Approximate values from a learned model (not simulated directly)

1. Y2Sc5Ag3Se12 (F-43m), at 300 K: ML-r²SCAN isotopically pure lattice thermal conductivity 1.23 W/mK
2. KLiSi2O5 (P21), at 300 K: ML-r²SCAN isotopically pure lattice thermal conductivity 2.19 W/mK
3. AgZn2InSe4 (I-42m): ML-r²SCAN+rVV10 average lattice thermal conductivity κ$_{L}$ at 300 K without isotope scattering (Boltzmann transport equation, r2SCAN) 2.55 W/mK
4. CaGa$_{4}$O$_{7}$ (C2/c, no. 15): ML-r²SCAN average lattice thermal conductivity κ$_{L}$ at 300 K without isotope scattering (Boltzmann transport equation, r2SCAN) 6.6 W/mK
5. YAl$_{7}$Bi$_{2}$Te$_{16}$O$_{47}$ (P1, no. 1), at 300 K: ML-r²SCAN isotopically pure lattice thermal conductivity 1.81 W/mK
6. SrC2O2N2 (R3c), at 300 K: ML-r²SCAN isotopically pure lattice thermal conductivity 1.03 W/mK
7. NiFeF$_{4}$ (P-31m, no. 162), at 300 K: ML-r²SCAN+U isotopically pure lattice thermal conductivity 8.4 W/mK
8. NaZnGeSb (Cmc2$_{1}$, no. 36), temperature: 300: ML-r²SCAN average lattice thermal conductivity κ$_{L}$ at 300 K without isotope scattering (Boltzmann transport equation, r2SCAN) 1.51 W/mK